These calculated values have been blurred a little, so none is exact

| crystal | space group | case | method | remark | result |
|---|---|---|---|---|---|
| cubic diindium trioxide | - | nearest-neighbor V_O–V_O pair | approximate HSE | - | (4+/2+) CTL above the VBM 1.3 eV |
| α-aluminum(III) oxide | - | nearest-neighbor Ga_Al–Zr_Al pair | approximate HSE | - | (+/-) CTL above the VBM 5.56 eV |
| HfZrO4 | Pc | La on Zr's site next to W on Hf's site, an ordered alloy | approximate HSE | some electrons of La_Zr–W_Hf(-4) may be the host's own; some electrons of La_Zr–W_Hf(-5) may be the host's own; La_Zr–W_Hf(-5) may not be converged | (4-/5-) CTL above the VBM 5.84 eV |
| wurtzite GaN | P63mc | Be on Ga's site next to Li on Ga's site | approximate HSE | - | (2-/3-) CTL above the VBM 2.3 eV |